Values estimated by a neural network for real and hypothetical materials.

[ML-r²SCAN+rVV10 with HSE06 band edges] MnPS₃(001) (C2/m)/ThOS(001) (P4/nmm): barrier height for holes going from the film to the substrate = -0.21 eV